Estimated by a model fitted to DFT

Formula; Case; Method; Remark; (3+/2+) charge transition level above the VBM [eV]
zinc-blende InP; substitutional Mo on the In site complexed with substitutional Ga on the P site; estimated HSE; shallow levels aren't counted; 0.08